Surrogate-model predictions

According to an ML model of a dielectric-dependent hybrid + SOC, the interface of CaSnO3 with Ba0.5Sr0.5HfO3, (001) orientation, at the in-plane lattice constant of KTaO3 (remark: this method failed a lab check) has an electron barrier from the first layer into the second of 1.48 eV.
At the ML model of a dielectric-dependent hybrid + SOC level, the interface of β-Al0.75In0.5Ga0.75O3 with β-(Al0.75Ga0.25)2O3, (010) orientation, at the in-plane lattice constant of β-Al0.25Ga1.75O3 (remark: this method failed a lab check) shows an electron barrier from the first layer into the second of 1.59 eV.
At the ML model of a dielectric-dependent hybrid + SOC level, LaScO3/SrZr0.75Ti0.25O3 on NdScO3(001) (remark: this method failed a lab check) shows an electron barrier from the first layer into the second of -1.74 eV.
At the ML model of a dielectric-dependent hybrid + SOC level, the interface of SrZr0.5Ti0.5O3 with BiGaO3, (001) orientation, at the in-plane lattice constant of SrTiO3 (remark: this method failed a lab check) shows an electron barrier from the first layer into the second of -0.34 eV.
At the ML model of a dielectric-dependent hybrid + SOC level, the interface of KTa0.5Nb0.5O3 with KNbO3, (001) orientation, at the in-plane lattice constant of Ba0.5Pb0.5SnO3 (remark: this method failed a lab check) shows an electron barrier from the first layer into the second of -0.28 eV.
According to an ML model of a dielectric-dependent hybrid + SOC, PbTiO3/BiScO3 on SrTiO3(001) (remark: this method failed a lab check) has an electron barrier from the first layer into the second of 1.03 eV.
According to an ML model of a dielectric-dependent hybrid + SOC, the interface of PbHf0.75Sn0.25O3 with LaScO3, (001) orientation, at the in-plane lattice constant of SrTiO3 (remark: this method failed a lab check) has an electron barrier from the first layer into the second of 2.39 eV.
According to an ML model of a dielectric-dependent hybrid + SOC, the interface of LaScO3 with PbSnO3, (001) orientation, at the in-plane lattice constant of BaSnO3 (remark: this method failed a lab check) has an electron barrier from the first layer into the second of -2.53 eV.
At the ML model of a dielectric-dependent hybrid + SOC level, the interface of CaSn0.5Ti0.5O3 with KTaO3, (001) orientation, at the in-plane lattice constant of Ba0.5Ca0.5SnO3 (remark: this method failed a lab check) shows an electron barrier from the first layer into the second of -0.86 eV.
According to an ML model of a dielectric-dependent hybrid + SOC, BaHf0.75Ti0.25O3/Ba0.5Sr0.5TiO3 on Sr0.5Pb0.5HfO3(001) (remark: this method failed a lab check) has an electron barrier from the first layer into the second of -0.79 eV.
At the ML model of a dielectric-dependent hybrid + SOC level, the interface of β-Al0.75In0.25GaO3 with β-AlGaO3, (010) orientation, at the in-plane lattice constant of β-Al0.25In0.5Ga1.25O3 (remark: this method failed a lab check) shows an electron barrier from the first layer into the second of 0.46 eV.
According to an ML model of a dielectric-dependent hybrid + SOC, SrHf0.5Ti0.5O3/Ca0.5Pb0.5Hf0.25Ge0.75O3 on SrTiO3(001) (remark: this method failed a lab check) has an electron barrier from the first layer into the second of -0.02 eV.